Calculated results with some random noise added

We ran approximate r²SCAN on the N–vacancy pair moving on the O sublattice in θ-aluminum(III) oxide (+1 charge state) and found that its migration barrier (along [0 1 0]) is 2.69 eV.

When the W$_{Hf}$ defect in monoclinic hafnium(IV) oxide (space group P2$_{1}$/c, No. 14) is calculated with approximate HSE06 (remark: some electrons of W_Hf(-3) may be the host's own), the transition level above valence band (-1/-3) is 5.69 eV.

We ran approximate HSE06 on a C$_{N}$-C$_{Ga}$ pair in gallium mononitride (GaN) (remark: the host may rearrange around C_Ga–C_N(+3)) and found that its binding energy (positive if they attract) (C_Ga(+2) + C_N(+1) → C_Ga–C_N(+3)) is 2.16 eV.

We ran approximate HSE06 on B on C's site next to a vacancy of C in 3C-SiC (space group F-43m) and found that its binding energy (positive if they attract) (B_C(-1) + v_C(0) → B_C–v_C(-1)) is 0.26 eV.

When N on O's site next to Sc on Hf's site in HfZrO4 (space group Pc) (an ordered alloy) is calculated with approximate HSE06 (remark: the host may rearrange around N_O–Sc_Hf(+4); the host may rearrange around N_O(+5); N_O(+5) may not be converged), the binding energy (positive if they attract) (N_O(+5) + Sc_Hf(-1) → N_O–Sc_Hf(+4)) is 1.5 eV.

When a Mg$_{Zr}$-La$_{Zr}$ pair in monoclinic zirconium(IV) oxide (space group P2$_{1}$/c, No. 14) is calculated with approximate HSE06, the binding energy (positive if they attract) (Fermi level at mid-gap) is -0.17 eV.

We ran approximate HSE06 on Hf on Si's site next to Mg on Si's site in α-quartz SiO2 (space group P3221) (remark: the host may rearrange around Hf_Si–Mg_Si(0); the host may rearrange around Mg_Si(+1); a lower state of Mg_Si(+1) may be missing) and found that its binding energy (positive if they attract) (Fermi level at the valence band's top) is 0.95 eV.

We ran approximate HSE06 on a H$_{i}$-Ca$_{Al}$ pair in aluminium nitride (AlN) and found that its binding energy (positive if they attract) (Ca_Al(-1) + H_i(+1) → Ca_Al–H_i(0)) is 1.31 eV.

When a Zn$_{Ga}$-Se$_{As}$ pair in gallium monoarsenide (GaAs) is calculated with approximate HSE06, the binding energy (positive if they attract) (Se_As(+1) + Zn_Ga(-1) → Se_As–Zn_Ga(0)) is 0.73 eV.

When He migration by the interstitial mechanism in BeO (space group P63mc) (wurtzite, charge 0) is calculated with approximate HSE06, the migration barrier (along [0 0 1]) is 1.94 eV.

We ran approximate HSE06 on a Zr$_{Sc}$-Zr$_{Sc}$ pair in C-type scandium sesquioxide and found that its binding energy (positive if they attract) (Zr_Sc(+1) + Zr_Sc(+1) → Zr_Sc–Zr_Sc(+2)) is -0.4 eV.

We ran approximate HSE06 on a V$_{In}$-Mo$_{In}$ pair in bixbyite diindium trioxide (space group Ia$\bar{3}$, No. 206) (remark: at or just beyond a band edge in HSE06) and found that its transition level above valence band (0/-1) is 2.99 eV.